* Cr(110) on Ga2O3(010) (β-gallia structure): ML-r2SCAN+rVV10 (remark: this method failed a lab check) interface separation energy 3.1 J m-2
* triclinic K₈LuTh₂Ga₃O₁₄ (space group #2): ML-r2SCAN meta-GGA r2SCAN electronic dielectric constant 3.1